1. Sm2Mg6Ge3 in P-62m: ML-r²SCAN bulk elastic modulus 59 GPa
2. Sr8ZrTi7O24 in P1, neutral Zr vacancy, Zr-rich: ML-r²SCAN formation enthalpy 14.48 eV
3. triclinic PtAl2GeS6 in P-1: ML-r2SCAN+rVV10 predicted energy band gap 1.03 eV
4. Sc2CuSb3 in P-4m2: ML-r2SCAN, quasi-harmonic to first order average linear CTE at 300 K (r2SCAN) 14.7 ppm/°C
5. trigonal W2NbC3 in P-3m1: ML-r²SCAN shear modulus of elasticity 233 GPa
6. Tc3Ti on amorphous HfO2 with 4.5 O/nm² between them: ML-r²SCAN (remark: a learned potential made the glass; this method failed a lab check) effective gate work function φm,eff 4.32 eV
7. tetragonal Cs2RuCl5F(105) surface in I4mm: ML-r2SCAN+rVV10 E_surf 0.21 J/m2
8. MgBa3Te4 in P-43m, Ce on Ba's site: ML-r2SCAN+rVV10 with HSE06 band edges (remark: further charges may be stable) (+1/0) CTL above the VBM 2.08 eV